Machine-learning estimates for materials that may not exist:

| compound | space group | case | functional | remark | result |
|---|---|---|---|---|---|
| Zr5V4Al | Pmmm | - | ML-r2SCAN | - | modulus of rigidity 45.0 GPa |
| single-layer MoSe2 contacted by Mo (100) | - | - | ML-r2SCAN+rVV10 | - | unrelaxed interfacial cleavage energy 2.01 J/m2 |
| SrPtWO6 | P312 | missing oxygen atom | ML-DD-RSH-CAM | further charges may be stable | (+/0) charge transition level above the VBM 2.31 eV |
| Ba3Al2Si6O18 | P6/mcc | - | ML-r2SCAN | without LO-TO splitting | maximum zone-center phonon frequency (no LO-TO splitting) 1156 cm^-1 |